orthorhombic iron antimonide Fe2Sb7(100) slab in Pbam, orthorhombic | ML-DFT (r2SCAN) | half the trace of the surface stress tensor (tensile positive) 0.41 N/m
orthorhombic sodium zinc copper oxide Na22Zn4Cu4O17(103) slab in Pmmm, orthorhombic | ML-DFT (r2SCAN) | half the trace of the surface stress tensor (tensile positive) 0.31 N/m